crystal, symmetry, system, method, remark, result
C14H17NO3, Cc, "(010) slab, from the bulk band edges", ML-HSE, -, ionization energy 5.89 eV
Cd2GeSiN4, Pmn2_1, -, ML-r²SCAN, -, shear modulus 78 GPa
Al0.1875Ga0.8125Sb/Zn0.25Cd0.75S0.4375Te0.5625 on Al0.625Ga0.375Sb(001), -, -, ML-HSE06+SOC, this method failed a lab check, hole barrier from the first layer into the second 0.96 eV
Ta(110) on Ti-ended PbTiO3(100) (tetragonal perovskite structure), -, -, ML-r2SCAN+rVV10 with HSE06 band edges, -, electron barrier 0.29 eV
YPt2 in contact with AlN (10-10), -, -, ML-r2SCAN with HSE06 band edges, this method failed a lab check, electron barrier 3.10 eV
two-layer CrS2 slab, -, -, ML-r2SCAN+rVV10, this method failed a lab check, work of separation 0.387 J/m²
SrMg2O3, P-3m1, O self-interstitial (O_i), ML-r2SCAN with HSE06 band edges, further charges may be stable, transition level above valence band (+1/0) 0.65 eV
CaSn2Sb2, R-3m, -, ML-r2SCAN+rVV10, -, estimated band gap 0.00 eV
Sc2Be4C5, C2/m, -, ML-HSE, -, estimated band gap 0.00 eV
Pr2NI3, Ibam, -, ML-r2SCAN+rVV10, -, formation energy -1.76 eV per atom
F-43m ZnTe (110)/I4/mmm La2O2Te (101), -, -, ML-r2SCAN+rVV10 with HSE06 band edges, -, valence offset (film less substrate) -1.43 eV
Mo(PO4)F, C2/m, -, ML-r²SCAN, without LO-TO splitting, highest zone-center phonon 1141 cm⁻¹
AgPSe3F6, C2/m, (111) slab, ML-r2SCAN+rVV10, -, ionization energy 6.63 eV
"R3c ZnSnO3 (11-20) on an Ama2 Sr2SnS4 (010) substrate, lattice match 2", -, -, ML-r2SCAN+rVV10, this method failed a lab check, work of separation 1.06 J/m²
Mg6Pd5Pt, Cmmm, (131) slab, ML-r²SCAN, -, work function 4.15 eV
Pn-3m Cu2O(110) on Pna21 ZnSiN2(010), -, -, ML-r2SCAN+rVV10, this method failed a lab check, work of separation 1.96 J/m²
NbAl10, Fd-3m, -, ML-r²SCAN, -, plasma frequency 3.15 eV
NiGa7(BF4)8, P1, -, ML-r²SCAN, -, formation energy -2.56 eV per atom
I4/mmm TiAl3 (001) on a F-43m InP (110) substrate, -, -, ML-r2SCAN+rVV10, this method failed a lab check, work of separation 2.06 J/m²
Zn2TcIr, Fm-3m, -, ML-r²SCAN, -, estimated band gap 0.00 eV
TeS3, Cm, -, ML-HSE, -, estimated band gap 1.91 eV
Si0.52Sn0.3Zr0.18O2 glass, -, -, ML-r2SCAN+rVV10, a learned potential made the glass, Young's modulus 81 GPa
P-3m1 BaMg2P2 (0001) with a Cmcm V2B3 (010) overlayer, -, -, ML-r2SCAN+rVV10 with HSE06 band edges, this method failed a lab check, electron barrier 0.05 eV
"aluminum zinc oxynitride glass (Zn/(Al+Zn) = 0.09, N/(N+O) = 0.4)", -, -, ML-r2SCAN+rVV10, a learned potential made the glass, formation energy -2.31 eV/atom
Fm-3m RbF (100) with a Fddd TiSi2 (111) overlayer, -, -, ML-r2SCAN+rVV10 with HSE06 band edges, this method failed a lab check, electron barrier 2.94 eV
Mg0.23As0.39Se0.38 glass, -, -, ML-r2SCAN+rVV10, a learned potential made the glass, density 4.24 g/cm³
"Zn3Os/HfSiO4, with 4.5 interfacial O atoms per nm²", -, -, ML-r²SCAN, a learned potential made the glass, unrelaxed work of separation 1.77 J/m²
LaVO3, R-3c, "V–La antisite pair, charge: 0", ML-r²SCAN, -, energy to exchange two nearby atoms 4.68 eV
monolayer phosphorene on Zr(0001), -, -, ML-r2SCAN+rVV10 with HSE06 band edges, this method failed a lab check, electron barrier 0.80 eV
β-W, -, dilute limit of Bi doping, ML-r²SCAN, -, heat of solution from its element 3.85 eV
TaRh2Zn, Fm-3m, (110) slab, ML-r²SCAN, -, adsorption energy of O by r2SCAN -1.63 eV
Nb0.91Si0.09O2.45 glass, -, -, ML-r2SCAN+rVV10, a learned potential made the glass, density 3.94 g/cm³